Learned estimates of DFT results for materials that may not exist (not first-principles results).

| compound | symmetry | system | theory | remark | result |
|---|---|---|---|---|---|
| Bi2Se2S | Immm | - | ML-r2SCAN+rVV10 | - | K0 38 GPa |
| Sr9Bi2Te6 | P21/c | Te on Sr's site, in the growth that favours it most | ML-r2SCAN+rVV10 with HSE06 band edges | further charges may be stable | formation energy ΔEf with the Fermi level at the center of the bandgap 2.4 eV |
| LaNiAgGa2 intermetallic | P4/nmm | - | ML-DFT (r2SCAN) | - | plasma energy ħω_p 4.4 eV |
| KYGeTe4 | P21 | - | ML-DFT (r2SCAN) | - | Tr(κL)/3 of the isotopically pure material at room temperature (BTE, r2SCAN functional) 0.6 W m⁻¹ K⁻¹ |
| yttrium titanium oxide Y2TiO5 | C2/c | temperature: 300 K | ML-r2SCAN+U | - | phonon thermal conductivity of the isotopically pure crystal 3.1 W m⁻¹ K⁻¹ |
| lanthanum vanadium nickel phosphide LaVNiP2 | I-4m2 | - | ML-DFT (r2SCAN) | - | enthalpy of formation -1.1 eV per atom |
| In2GeSe | I-42d | Sn substitutional on In (SnIn), in the growth environment that most promotes this defect | ML-r2SCAN+rVV10 with HSE06 band edges | further charges may be stable | formation energy ΔEf with the Fermi level at the center of the bandgap 0.2 eV |
| Ba8LiAgW4N14 | P2/c | (011) surface, from the bulk band edges | ML-DFT (r2SCAN) | - | IP 2.8 eV |
| Ra2SrTeO6 | C2/m | at 300 K | ML-DFT (r2SCAN) | - | phonon thermal conductivity of the isotopically pure crystal 1.0 W m⁻¹ K⁻¹ |
| Li3HgAsSe (10-17) | R-3m | - | ML-r2SCAN+rVV10 | - | surface formation energy 0.4 J/m^2 |
| Cu2UO2(AsO4)2 (11-3) | C2/m | from the bulk band edges | ML-DFT (r2SCAN) | - | IP 7.4 eV |
| magnesium palladium arsenide Mg6Pd5As | Immm | (100) slab | ML-DFT (r2SCAN) | - | work function 4.1 eV |
| Pt2O(NO3)2 | Pa-3 | - | ML-hybrid DFT (HSE06) | - | estimated energy gap 2.6 eV |
| As in Cu at 800 K | - | - | ML-DFT (r2SCAN) | - | ΔG_seg (bulk → GB) -0.6 eV |
| Cr3Pt/a-ZrO2 | - | - | ML-DFT (r2SCAN) | a learned potential made the glass; this method failed a lab check | effective metal work function 4.3 eV |
| Cu3Ag intermetallic | P4/nmm | - | ML-r2SCAN, quasi-harmonic to first order | - | average linear CTE at room temperature (r2SCAN) 18 10⁻⁶/K |